Learned estimates of DFT results for possibly hypothetical materials

At the ML-r²SCAN+U level, orthorhombic Sn2Mn2O5 (space group Pbam) shows an elastic modulus c33 of 188 GPa.

At the ML-HSE06 + spin-orbit coupling level, GaAs/In0.25Ga0.75P on In0.5625Ga0.4375As0.3125P0.6875(001) shows an estimated band gap Eg of In0.25Ga0.75P of 1.6 eV.

At the ML-r²SCAN+U level, cubic InScF6 (space group Pm-3m) (at a temperature of 300 K) shows a constant-volume heat capacity of 2.1 MJ/(m³ K).

At the ML-r²SCAN level, monoclinic Ba6PtAu (space group C2/m) shows a net magnetic moment μ of 0.06 μB/atom.

According to ML-r²SCAN, monoclinic LaSc2ZnS2 (space group Cm) has a real part of the relative permittivity at 633 nm of -2.

At the ML-r²SCAN level, orthorhombic PtSnTe (space group Pca2_1) shows a longitudinal sound velocity of 4.2 km s⁻¹.

According to ML-r²SCAN, Zn7In5SiS7 (space group P6/mmm) has an ε2 at 2 eV excluding the intraband (Drude) term of 8.

At the ML-r²SCAN+rVV10 level, tantalum monoboride (010) grown on copper(100), coincidence cell 4 shows a work function of TaB minus that of Cu of -0.2 eV.

At the ML-r²SCAN level, tetragonal CaPd4Te2 (space group P4_2/mnm) shows a L* of 76.

According to ML-r²SCAN, tetragonal Dy5Au2Bi (space group I4/mcm) has a 633 nm reflectance of 51 %.

At the ML-r²SCAN level, monoclinic Ca3Np2ThN6 (space group C2/m) shows a λ × ρ0 of 104 ×10⁻¹⁶ Ω m².

According to ML-r²SCAN+rVV10, tetragonal K2Mg2InCl7 (space group I4/mmm) has an effective hole mass for density of states calculations of 5 m0.

According to ML-r²SCAN, Mn2SnGe (space group Cmcm) has a density of states at the Fermi level of 0.45 per eV per atom.

According to ML-r²SCAN, tetragonal SrSc4Si2 (space group P4_2/mnm) has an ε2 at 5 eV excluding the intraband (Drude) term of 6.7.

According to ML-r²SCAN+U shifted to the HSE06 gap, triclinic AgNi(SO4)F (space group P-1) has a refractive index in the long-wavelength limit of 1.7.

According to ML-r²SCAN, orthorhombic Pd2Ir4In3Sn (space group Pmmm) has a VLT (10 nm film) of 28 %.

At the ML-r²SCAN+rVV10 level, F-43m Li2AgSb(110) on Fm-3m Mg2Si(110) shows a minimum atom–atom distance between film and substrate of 2.6 Å.

At the ML-r²SCAN+rVV10 level, GaNbMoO7 (space group P21/c) shows a Young modulus of 141 GPa.

At the ML-r²SCAN level, tetragonal CaRhCuGe2 (space group I-4m2) shows a L* of 69.

At the ML-r²SCAN+rVV10 level, AgGeTe2 (space group P2/m) shows a 633 nm reflectance of 43 %.

At the ML-r²SCAN level, orthorhombic ScIr2Si4 (space group Pnma) shows a ρλ figure of merit along the worst transport axis of 75 ×10⁻¹⁶ Ω m².

At the ML-r²SCAN+rVV10 level, monoclinic Sc14Se6S15 (space group P2_1/m) (at a temperature of 300 K) shows a lattice thermal conductivity κL for 100 nm grains of 2.5 W/m-K.

According to ML-r²SCAN, orthorhombic ZrNiIn2 (space group Cmcm) has an elastic modulus c44 of 60 GPa.

According to ML-r²SCAN with HSE06 band edges, Sm on Mg's site in MgGeO3 (space group Cmcm) (remark: further charges may be stable; 4f levels left out) has a (+1/0) level's depth below the conduction band minimum of 0.0 eV.